# Predictions of a model fitted to DFT

Calculations on triclinic TlCu₃Ru₄O₁₂ [P1̄] with ML-r²SCAN+U yield a formation energy of -1.03 eV atom⁻¹.
Calculations on Rh(001)/corundum-type Ga₂O₃(0001) with ML-r²SCAN+rVV10 (remark: this method failed a lab check) yield a work of separation of 1.68 J/m^2.